A fitted model's guesses for possibly hypothetical materials (not calculations)

## In0.25Al0.1875Ga0.5625As/In0.6875Al0.1875Ga0.125As0.8125Sb0.1875 heterojunction on Ge(110)
ML-HSE06+SOC results
remark: this method failed a lab check
ΔEv (In0.25Al0.1875Ga0.5625As relative to In0.6875Al0.1875Ga0.125As0.8125Sb0.1875): -0.47 eV

## In0.0625Al0.4375Ga0.5N/ZnO heterojunction on AlN(0001)
ML-HSE06+SOC results
remark: this method failed a lab check
ΔEv (In0.0625Al0.4375Ga0.5N relative to ZnO): -0.35 eV

## InxGa1−xSb (x = 0.375)/Al0.4375Ga0.5625As0.625Sb0.375 heterojunction on InP(110)
ML-HSE06+SOC results
remark: this method failed a lab check
ΔEv (In0.375Ga0.625Sb relative to Al0.4375Ga0.5625As0.625Sb0.375): 0.90 eV

## ZnSe/GaSb heterojunction on GaAs(001)
ML-HSE06+SOC results
remark: this method failed a lab check
ΔEv (ZnSe relative to GaSb): -2.00 eV

## In0.1875Ga0.8125As0.6875Sb0.3125/In0.375Al0.625P0.25Sb0.75 on GaSb(001)
ML-HSE06+SOC results
remark: this method failed a lab check
ΔEv (In0.1875Ga0.8125As0.6875Sb0.3125 relative to In0.375Al0.625P0.25Sb0.75): 0.22 eV

## Si1−xGex (x = 0.90625)/InxGa1−xAs (x = 0.375) heterojunction on InP(001)
ML-HSE06+SOC results
remark: this method failed a lab check
ΔEv (Si0.09375Ge0.90625 relative to In0.375Ga0.625As): 0.57 eV

## AlAs1−xSbx (x = 0.6875)/InxGa1−xSb (x = 0.125) heterojunction on AlAs0.375Sb0.625(001)
ML-HSE06+SOC results
remark: this method failed a lab check
ΔEv (AlAs0.3125Sb0.6875 relative to In0.125Ga0.875Sb): -0.77 eV

## Al0.0625Ga0.9375As0.4375Sb0.5625/GaAs heterojunction on GaAs(001)
ML-HSE06+SOC results
remark: this method failed a lab check
ΔEv (Al0.0625Ga0.9375As0.4375Sb0.5625 relative to GaAs): 0.71 eV

## CdxMg1−xS (x = 0.1875)/In0.375Al0.5Ga0.125As heterojunction on In0.875Al0.125As(001)
ML-HSE06+SOC results
remark: this method failed a lab check
ΔEv (Cd0.1875Mg0.8125S relative to In0.375Al0.5Ga0.125As): -1.78 eV

## GaSb/GaAs heterojunction on GaSb(001)
ML-HSE06+SOC results
remark: this method failed a lab check
ΔEv (GaSb relative to GaAs): 0.22 eV

## AlAs1−xPx (x = 0.3125)/GaAs1−xPx (x = 0.625) heterojunction on GaP(001)
ML-HSE06+SOC results
remark: this method failed a lab check
ΔEv (AlAs0.6875P0.3125 relative to GaAs0.375P0.625): -0.38 eV

## Zn0.3125Cd0.6875Se/Cd0.5625Mg0.4375Te on InP(001)
ML-HSE06+SOC results
remark: this method failed a lab check
ΔEv (Zn0.3125Cd0.6875Se relative to Cd0.5625Mg0.4375Te): -0.84 eV

## InAs/AlxGa1−xAs (x = 0.625) heterojunction on GaSb(110)
ML-HSE06+SOC results
remark: this method failed a lab check
ΔEv (InAs relative to Al0.625Ga0.375As): 0.02 eV

## AlxGa1−xN (x = 0.5)/In0.3125Al0.25Ga0.4375N heterojunction on GaN(0001)
ML-HSE06+SOC results
remark: this method failed a lab check
ΔEv (Al0.5Ga0.5N relative to In0.3125Al0.25Ga0.4375N): -0.48 eV

## InxGa1−xAs (x = 0.5)/InxAl1−xP (x = 0.875) heterojunction on InP(001)
ML-HSE06+SOC results
remark: this method failed a lab check
ΔEv (In0.5Ga0.5As relative to In0.875Al0.125P): 0.47 eV

## In0.125Al0.375Ga0.5N/InxGa1−xN (x = 0.3125) heterojunction on Al0.25Ga0.75N(0001)
ML-HSE06+SOC results
remark: this method failed a lab check
ΔEv (In0.125Al0.375Ga0.5N relative to In0.3125Ga0.6875N): -0.46 eV

## AlAs0.75Sb0.25/Hg0.375Mg0.625S0.4375Te0.5625 on In0.875Ga0.125As(110)
ML-HSE06+SOC results
remark: this method failed a lab check
ΔEv (AlAs0.75Sb0.25 relative to Hg0.375Mg0.625S0.4375Te0.5625): 0.52 eV

## GaAs0.75Sb0.25/CdS0.0625Se0.9375 on In0.6875Al0.3125P(001)
ML-HSE06+SOC results
remark: this method failed a lab check
ΔEv (GaAs0.75Sb0.25 relative to CdS0.0625Se0.9375): 0.95 eV

## AlxGa1−xSb (x = 0.4375)/In0.25Ga0.75As0.25Sb0.75 heterojunction on InP(001)
ML-HSE06+SOC results
remark: this method failed a lab check
ΔEv (Al0.4375Ga0.5625Sb relative to In0.25Ga0.75As0.25Sb0.75): -0.07 eV

## InxGa1−xAs (x = 0.0625)/GaAs heterojunction on GaAs(110)
ML-HSE06+SOC results
remark: this method failed a lab check
ΔEv (In0.0625Ga0.9375As relative to GaAs): 0.04 eV

## In0.5Ga0.5As0.9375Sb0.0625/Ge heterojunction on Ge(110)
ML-HSE06+SOC results
remark: this method failed a lab check
ΔEv (In0.5Ga0.5As0.9375Sb0.0625 relative to Ge): -0.21 eV

## ZnxMg1−xTe (x = 0.8125)/In0.9375Ga0.0625As0.1875P0.8125 heterojunction on InAs(001)
ML-HSE06+SOC results
remark: this method failed a lab check
ΔEv (Zn0.8125Mg0.1875Te relative to In0.9375Ga0.0625As0.1875P0.8125): 0.00 eV

## Si0.6875Ge0.21875Sn0.09375/Si1−xGex (x = 0.5) heterojunction on Ge(110)
ML-HSE06+SOC results
remark: this method failed a lab check
ΔEv (Si0.6875Ge0.21875Sn0.09375 relative to Si0.5Ge0.5): -0.04 eV

## InP/Zn0.6875Cd0.3125Se0.8125Te0.1875 heterojunction on GaSb(001)
ML-HSE06+SOC results
remark: this method failed a lab check
ΔEv (InP relative to Zn0.6875Cd0.3125Se0.8125Te0.1875): 0.15 eV

## HgxMg1−xS (x = 0.25)/AlxGa1−xAs (x = 0.8125) heterojunction on GaAs(001)
ML-HSE06+SOC results
remark: this method failed a lab check
ΔEv (Hg0.25Mg0.75S relative to Al0.8125Ga0.1875As): -1.46 eV

## In0.0625Al0.625Ga0.3125N/In0.25Al0.5Ga0.25N heterojunction on Al0.6875Ga0.3125N(0001)
ML-HSE06+SOC results
remark: this method failed a lab check
ΔEv (In0.0625Al0.625Ga0.3125N relative to In0.25Al0.5Ga0.25N): -0.38 eV

## AlAs/In0.25Al0.75As on Al0.75Ga0.25Sb(001)
ML-HSE06+SOC results
remark: this method failed a lab check
ΔEv (AlAs relative to In0.25Al0.75As): -0.04 eV

## In0.5Ga0.5As/Hg0.375Mg0.625S0.4375Se0.5625 on InP0.3125Sb0.6875(001)
ML-HSE06+SOC results
remark: this method failed a lab check
ΔEv (In0.5Ga0.5As relative to Hg0.375Mg0.625S0.4375Se0.5625): 1.04 eV

## Si1−xGex (x = 0.03125)/Si1−xGex (x = 0.25) heterojunction on Si0.25Ge0.75(110)
ML-HSE06+SOC results
remark: this method failed a lab check
ΔEv (Si0.96875Ge0.03125 relative to Si0.75Ge0.25): -0.11 eV

## InxGa1−xAs (x = 0.8125)/AlAs heterojunction on MgSe(001)
ML-HSE06+SOC results
remark: this method failed a lab check
ΔEv (In0.8125Ga0.1875As relative to AlAs): 0.50 eV

## GaAs1−xSbx (x = 0.875)/InxAl1−xAs (x = 0.625) heterojunction on In0.625Al0.375As(001)
ML-HSE06+SOC results
remark: this method failed a lab check
ΔEv (GaAs0.125Sb0.875 relative to In0.625Al0.375As): 0.89 eV

## InxGa1−xSb (x = 0.5625)/In0.8125Al0.1875As0.3125Sb0.6875 heterojunction on Al0.75Ga0.25Sb(001)
ML-HSE06+SOC results
remark: this method failed a lab check
ΔEv (In0.5625Ga0.4375Sb relative to In0.8125Al0.1875As0.3125Sb0.6875): 0.24 eV